Estimated by a model fitted to DFT

surrogate HSE06 predicts that the Zr_Hf substitutional defect paired with an extra H atom between lattice sites at nearest-neighbour distance in monoclinic HfO2 (space group P21/c) (remark: shallow levels aren't counted) has a +1/-1 charge-state transition energy above the VBM of 4 eV.
ML-HSE06 predicts that one F atom in place of a host C atom next to O occupying one C site in 4H-SiC (space group P63mc) has an energy released by the reaction F_C(+3) + O_C(+2) → F_C–O_C(+5) of -1.98 eV.
ML-estimated HSE06 predicts that Ga in place of one Al atom beside As in place of one O atom in alpha-Al2O3 (space group R-3c) has a Fermi-level-dependent binding energy at the conduction band's bottom of 0.05 eV.
estimated HSE06 gives P on Si's site next to Ti on Zr's site in zircon (ZrSiO4) a neutral complex dissociation energy of 2.57 eV.
surrogate HSE06 gives the nearest-neighbour configuration of one W atom in place of a host Ge atom and the W-on-Ge substitution in α-quartz GeO2 (space group P3121) a neutral-state association energy of 0.64 eV.
surrogate HSE06 predicts that Si on the Zr sublattice as a nearest neighbour of the Sc-on-Zr substitution in Hf0.5Zr0.5O2 in hafnia's polar orthorhombic form, with Hf and Zr in alternate (001) planes has a binding energy for E_F pinned at the host's own trapped hole's level of 0.16 eV.
ML-HSE06 gives Ta at a site normally held by Sn next to Ca substituting for Sn in rutile SnO2 a fixed-charge binding energy for Ca_Sn(-1) + Ta_Sn(+1) → Ca_Sn–Ta_Sn(0) of 0.99 eV.
ML-estimated HSE06 gives the 1NN complex of Ti on the Si sublattice with an interstitial Fe atom in HfSiO4 (space group I41/amd) (remark: shallow levels aren't counted) an energy of the +3/+2 transition below the conduction band bottom of 5.74 eV.
ML-HSE06 gives the Ba_Si-In_Si complex in beta-Si3N4 a binding energy of the pair in charge state -3 of -0.92 eV.
surrogate r2SCAN gives Se(O) diffusing via V(O) in charge state +2 in tetragonal SrTiO3 a long-range migration barrier of 1.17 eV.
ML-estimated HSE06 gives a Ti atom occupying a Zr site paired with a Co atom at an interstitial site in monoclinic ZrO2 a binding energy (positive if they attract) (Ti_Zr(+1) + Co_i(+3) → Ti_Zr–Co_i(+4)) of 0.16 eV.
ML-HSE06 predicts that Pd at a site normally held by Si in the first coordination shell of interstitial Si in diamond cubic Si (space group Fd-3m) (remark: shallow levels aren't counted) has a transition level above valence band (+2/+1) of 0.15 eV.